rhombohedral BiScRuO6 in R3, (01-12) face
functional: ML-r2SCAN
E_surf: 0.7 J/m2

Hf4Ga2AlGe5 in I-4m2, (105) surface
functional: ML-r2SCAN
E_surf: 1.5 J/m2

hexagonal LaHfSn in P63/mmc, (21-30) face
functional: ML-PBEsol
E_surf: 1.1 J/m2

triclinic CaNa2CuV2O8 in P-1, (22-1) face
functional: ML-r2SCAN
E_surf: 0.6 J/m2

Sr3CoGa2 in P4/mmm, (102) surface
functional: ML-r2SCAN
E_surf: 0.6 J/m2

monoclinic CaAgSn2S4 in P2/m, (10-1) face
functional: ML-r2SCAN
E_surf: 0.3 J/m2

RaSc2O4 in C2/c, (100) surface
functional: ML-r2SCAN
E_surf: 0.7 J/m2

NiCdIn in Pmmm, (010) surface
functional: ML-r2SCAN
E_surf: 1.0 J/m2